# Machine-learning estimates (not simulated directly)

With ML-r²SCAN, we obtain for Zr dissolved in Co (hcp) at 900 K a Gibbs energy of GB segregation of -0.87 eV.